Machine-learning estimates, not calculations

Calculations on In_i diffusion in CSi in No. 186 (4H, q=0) with estimated DFT (r2SCAN) yield a migration barrier of 1.83 eV. With estimated DFT (r2SCAN), we obtain for interstitial vanadium diffusion in LiO3Ta in No. 161 (rhombohedral, q=+2) a migration barrier of 2.3 eV.